Rough figures, taken from calculations and perturbed at random

Crystal  System  Functional  Remark  Result
zinc-blende InP  (Sn(In) + V(In)) complex  approximate HSE  Sn_In–v_In can rearrange into a lower defect; v_In can rearrange into a lower defect  binding energy of the complex (positive if bound) for (Sn(In)-V(In))¹⁻ formed from Sn(In)¹⁺ + V(In)²⁻ 0.48 eV
wurtzite GaN  (V(N) + H(i)) complex  approximate HSE  -  binding energy of the complex (positive if bound) for (V(N)-H(i))⁰ formed from V(N)¹⁺ + H(i)¹⁻ 2.05 eV